Machine-learning estimates, not calculations

Formula & Case & Method & Binding energy (positive if they attract) (As_O(-1) + Cr_i(-2) → As_O–Cr_i(-3)) [eV] \\
\hline
m-hafnia & complex formed by an As atom occupying an O lattice site and Cr at an interstitial site (As$_{\mathrm{O}}$–Cr$_{\mathrm{i}}$) & surrogate HSE06 & 0.23 \\